Estimates only: a machine-learned model predicted what each named method would give, and no value below is a calculation or measurement. Some random noise has been added.

When an overlayer of Al(001) on TiSi2(111) (C54 structure) with H impurities at 8.2e14 cm⁻² at the buried interface (remark: not checked against measurements) is treated with ML-r2SCAN, the relaxed adhesion energy (work per area to split the interface, minimized over which surface keeps the impurity) is 1.2 J/m².
Result for an overlayer of Bi(0001) on baddeleyite-type ZrO2(001) with P at 13.0 atoms per nm² at the buried interface (remark: this method failed a lab check: a work of adhesion's change between two substrates), ML-r2SCAN+rVV10 level, work of separation after relaxation: about 0.2 J/m2.
With ML-r2SCAN, the impurity-modified work of separation for Ta(110) on FeB-type TiB(101) with 11.5 Cl atoms per square nanometre between them (remark: not checked against measurements) is 1.01 J/m².
Within the ML-r2SCAN approximation, the interfacial work of separation (both surfaces relaxed, impurity retained by the one that binds it more strongly) for an interface holding Cl at a coverage of 0.29 ML between Cd(0001) and Al-ended AlB2(0001) (aluminium diboride structure) (remark: not checked against measurements) takes the value 0.2 J/m².
Modelling Al-ended aluminium diboride-type AlB2(0001) coated with CoAl(110), with C at 1/3 monolayer coverage at the boundary (remark: this method has passed no lab check, and failed one on pairs that react) with ML-r2SCAN+rVV10, one finds that the relaxed work of adhesion is about 3.0 J/m2.
According to ML-r2SCAN, the relaxed work of separation (impurity left on the energetically preferred surface) for Ag(111) on orthorhombic perovskite-type LaGaO3(010) with 7.7e14 atoms/cm² of S between them (remark: not checked against measurements) equals 0.8 J/m².
Question: For the Ag(111)/Mo5Si3(101) (W5Si3 structure) interface with 2.9e14 atoms/cm² of S (remark: this method has passed no lab check, and failed one on pairs that react), what is the impurity-modified work of separation in ML-r2SCAN+rVV10? Answer: 1.4 J/m².
At the ML-r2SCAN+rVV10 level, the interfacial work of separation (both surfaces relaxed, impurity retained by the one that binds it more strongly) for NiAl(110) on Mo5Si3(101) (W5Si3 structure) with Mn at an areal density of 14.4 nm^-2 trapped beneath the film (remark: this method has passed no lab check, and failed one on pairs that react) is 4.3 J/m².
ML-r2SCAN+rVV10 puts the relaxed work of separation (cost per unit area of detaching the film, with the impurity on the more favourable face) for Ti-ended Mn5Si3-type Ti5Si3(0001) covered first with C at an areal density of 10.5 nm^-2 and then with Ag(111) (remark: this method has passed no lab check, and failed one on pairs that react) at 1.5 J/m².
With ML-r2SCAN, the work of separation for the Co(0001)/La2SiO5(100) (X1 oxyorthosilicate structure) stack with Si at 2.9 atoms per nm² between the layers (remark: not checked against measurements) is 1.2 J/m2.
In ML-r2SCAN+rVV10, the relaxed work of separation (cost per unit area of detaching the film, with the impurity on the more favourable face) associated with the interface between AgMg(110) and MoB(112) (α-MoB structure) containing a sheet density of 5.2e14 H atoms per cm² (remark: this method has passed no lab check, and failed one on pairs that react) is 2.1 J/m2.
Within ML-r2SCAN+rVV10, the relaxed interfacial work of separation for an overlayer of Rh(111) on LiNbO3(11-20) (lithium niobate structure) with 10.6 O atoms per square nanometre at the buried interface (remark: this method failed a lab check: a work of adhesion's change between two substrates) comes to 0.4 J/m2.
For an interface holding 2.4e14 atoms/cm² of F between Au(111) and NiSi2(110) (fluorite structure) (remark: this method has passed no lab check, and failed one on pairs that react), the work of separation (relaxed, with the impurity staying on whichever surface gives the lower energy) at the ML-r2SCAN+rVV10 level of theory is about 1.43 J/m2.
Checked the ML-r2SCAN relaxed separation work for Y(0001) deposited over 5.4e14 C atoms per square centimetre on YF3(010) (β-YF3 structure) (remark: not checked against measurements) and got 0.86 J/m².
The table lists the ML-r2SCAN+rVV10 relaxed film-substrate work of separation for the interface between Ni(111) and Bi2O3(-101) (bismite structure) containing C at 8.3 atoms per nm² (remark: this method failed a lab check: a work of adhesion's change between two substrates) as 1.05 J/m2.
Evaluating the film-substrate work of separation (including relaxation, with the impurity remaining on the surface where it is more stable) for Pt(001) deposited over N at 0.41 monolayer coverage on TeO2(101) (paratellurite structure) (remark: this method failed a lab check: a work of adhesion's change between two substrates) with ML-r2SCAN+rVV10 gives about 0.37 J/m2.
